Properties predicted by machine learning for known or invented materials

With ML-r2SCAN+rVV10 with HSE06 band edges, we obtain for AgMg (110)/Hf-terminated SrHfO3 (010) an E_c − E_F at the interface of 1.77 eV.

Calculations on NiAl (110)/CaTiO3 (100) with ML-r2SCAN+rVV10 with HSE06 band edges yield an E_c − E_F at the interface of 0.10 eV.

With ML-r2SCAN+rVV10 with HSE06 band edges, we obtain for Pd (111)/Zr-terminated CaZrO3 (010) an E_c − E_F at the interface of 2.94 eV.

Calculations on NiAl (110)/ZrO2-terminated BaZrO3 (001) with ML-r2SCAN+rVV10 with HSE06 band edges yield an E_c − E_F at the interface of 1.47 eV.

With ML-r2SCAN+rVV10 with HSE06 band edges, we obtain for Ir(111) on SrHfO3(001) (orthorhombic perovskite structure) an E_c − E_F at the interface of 2.63 eV.

With ML-r2SCAN+rVV10 with HSE06 band edges, we obtain for Mo (110)/Ca-terminated CaTiO3 (010) an E_c − E_F at the interface of 0.35 eV.

With ML-r2SCAN+rVV10 with HSE06 band edges, we obtain for Pt (111)/LiGaO2 (010) an E_c − E_F at the interface of 2.18 eV.

Calculations on W (110)/NaCl (110) with ML-r2SCAN+rVV10 with HSE06 band edges yield an E_c − E_F at the interface of 2.11 eV.